Estimates for ideal, clean interfaces

Calculations on a SrSn(010)/HoTl(100) junction with ML-r2SCAN+rVV10 yield a work of separation per unit area of 1.3 J/m².
Calculations on Pmmn TaNi3(010) on P21/c ZrO2(110) with ML-r2SCAN+rVV10 (remark: this method failed a lab check: work of separation) yield a work of separation per unit area of 2.2 J/m².